Estimated by a model fitted to DFT

We ran ML-predicted hybrid DFT (HSE06) on silicon substituting for hafnium complexed with selenium substituting for oxygen (SiHf–SeO) in monoclinic HfO<sub>2</sub> (remark: shallow levels aren't counted) and found that its transition level above valence band (+4/+2) is 1.63 eV. We ran ML-hybrid DFT (HSE06) on magnesium substituting for silicon complexed with lithium substituting for silicon (MgSi–LiSi) in alpha-quartz SiO<sub>2</sub> (remark: shallow levels aren't counted) and found that its transition level above valence band (+1/0) is 1.52 eV. We ran surrogate hybrid DFT (HSE06) on an interstitial beryllium atom complexed with titanium substituting for silicon (Be<sub>i</sub>–Ti<sub>Si</sub>) in 4H-SiC in P6<sub>3</sub>mc, no. 186 (remark: shallow levels aren't counted) and found that its transition level above valence band (0/-1) is 2.84 eV. We ran ML-estimated hybrid DFT (HSE06) on an interstitial lithium atom complexed with iron substituting for aluminum (Li<sub>i</sub>–Fe<sub>Al</sub>) in alpha-Al<sub>2</sub>O<sub>3</sub> (remark: shallow levels aren't counted) and found that its transition level above valence band (-1/-2) is 8.04 eV.